At the ML-HSE06 hybrid DFT level, rubidium perchlorate (Imm2) shows a predicted bandgap energy of 7.7 eV. At the ML-HSE06 hybrid DFT level, RbV3O8 (C2/m) shows a predicted bandgap energy of 3.1 eV. According to ML-DD-RSH-CAM, AlTlV3Zn2O12 (C2/m) has a predicted bandgap energy of 2.7 eV. According to ML-G0W0 with spin-orbit coupling, ZnGe2F6 (Pmn2_1) has a predicted bandgap energy of 7.3 eV.